Machine-learning estimates, not calculations

| compound | case | theory | remark | transition level below conduction band (+3/+2) [eV] |
|---|---|---|---|---|
| 4H-SiC | Si-on-C substitution immediately neighbouring Sb at a site normally held by C | ML-predicted HSE06 | shallow levels aren't counted | 3.02 |